Estimated by a model fitted to DFT

film of Zr5Te6(10-10) [P-3m1] on PdGa(111) [P2_13] by ML-estimated r2SCAN+rVV10 → work of separation 1.97 J/m²
film of CaZrO3(100) [Pnma] on Sr2Sn(001) [Pnma] by ML-estimated r2SCAN+rVV10 → work of separation 1.15 J/m²